{"compound": "RbBa₃Sc₃Sb₄O₆", "space_group": "Immm", "method": "ML-HSE06", "predicted band gap [eV]": 0.00}
{"compound": "Gd₂AtCl₅", "space_group": "Pm", "method": "ML-HSE06", "predicted band gap [eV]": 3.59}
{"compound": "YMnRuC₂", "space_group": "I4̄m2", "method": "ML-HSE06", "predicted band gap [eV]": 0.00}
{"compound": "CaAl₂SiS₆", "space_group": "P4/ncc", "method": "ML-HSE06", "predicted band gap [eV]": 4.07}
{"compound": "BiMnAsO6", "space_group": "P21", "method": "ML-HSE06", "predicted band gap [eV]": 2.30}
{"compound": "RbAgPaS₃", "space_group": "Cmcm", "method": "ML-HSE06", "predicted band gap [eV]": 2.43}
{"compound": "Ba2CdSn2As6", "space_group": "Pnma", "method": "ML-HSE06", "predicted band gap [eV]": 0.78}
{"compound": "Na₃LiV₆Se₈", "space_group": "P1̄", "method": "ML-HSE06", "predicted band gap [eV]": 1.96}